Learned estimates of DFT results for real and hypothetical materials (not first-principles results)

* yttrium fluoride YF<sub>3</sub> (P6<sub>3</sub>/m), temperature: 300 K: ML-r2SCAN κ<sub>L</sub> (isotopically pure) 6.8 W/m·K